This document contains no calculations or measurements, only machine-learned estimates of what each named method would give. Some random noise has been added.

Within ML-HSE06, the neutral-state binding energy for Zr occupying one W site in the first coordination shell of one As atom in place of a host W atom in monolayer WSe2 comes to 1.16 eV.
Within ML-HSE06, the binding energy (energy released when two neutral defects form a neutral pair) for a single Ru adatom as a nearest neighbour of Te occupying one Se site in monolayer WSe2 comes to 0.5 eV.
For substitutional Mg on the La site directly beside a single Ag interstitial in hexagonal La2O3, we find the ML-HSE06 neutral-pair binding energy to be about 5.00 eV.
Q: What is the ML-HSE06 complex binding energy (sum of the two neutral formation energies minus that of the neutral pair) for Mo substituting for Al and the Au_i defect in adjacent positions in the zinc-blende AlAs lattice? A: about 1.3 eV.
Property: pair binding energy (neutral charge states, negative if unbound); system: substitutional Au on the Al site paired with interstitial Cr at nearest-neighbour distance in α-Al2O3; ML-HSE06 value: 6.44 eV.
The ML-HSE06 value of the binding energy (drop in energy from two distant neutral defects to one neutral pair) for the 1NN complex of the W interstitial with the Cu interstitial in monoclinic ZrO2 is -0.4 eV.
Entry for the centre in AlAs (F-43m) resulting from the capture of a single Pd interstitial by a vacancy left by a missing As atom (remark: all defects neutral): ML-HSE06 defect-defect binding energy = 3.1 eV.
Next is a vacancy on the Se sublattice paired with the Ba_Zn substitutional defect at nearest-neighbour distance in zinc-blende ZnSe, where ML-HSE06 puts the neutral binding energy (referenced to the two isolated neutral defects, positive if pairing is favoured) at 1.8 eV.
Q: What is the ML-HSE06 binding energy (neutral pair relative to its separate neutral parts, positive if bound) for a pair of adjacent defects in 4H-SiC comprising the Ta-on-Si substitution and substitutional Ta on the Si site? A: 0.3 eV.
Next is monolayer MoSe2 containing a single O atom replacing Se and substitutional Te on the Se site as nearest neighbours, where ML-HSE06 puts the neutral-state binding energy at 0.5 eV.
The ML-HSE06 data give the pair binding strength (energy by which the neutral pair lies below its separate neutral constituents) for the Bi-on-Cu substitution and a single O vacancy on neighbouring sites in cuprite Cu2O as 1.9 eV.
Our ML-HSE06 estimate of the neutral complex binding energy for GaSb containing interstitial Fe and the Ni_Ga substitutional defect as nearest neighbours is 1.4 eV.
In ML-HSE06, the pair binding strength (energy by which the neutral pair lies below its separate neutral constituents) associated with an extra Na atom between lattice sites and the P-on-S substitution side by side in bulk 2H-WS2 is 1.3 eV.
If ML-HSE06 is used for N on the P sublattice and the Na interstitial side by side in InP (F-43m) (remark: all defects neutral), the resulting defect-pair binding energy is about 0.28 eV.
For Au at an interstitial site directly beside substitutional Bi on the O site in hexagonal La2O3, the neutral complex binding energy at the ML-HSE06 level of theory is 1.5 eV.
As for a complex of Ca on the Ge sublattice and Na at an interstitial site at nearest-neighbour separation in rutile GeO2 (remark: all defects neutral), the binding energy with ML-HSE06 comes out at about 3.9 eV.
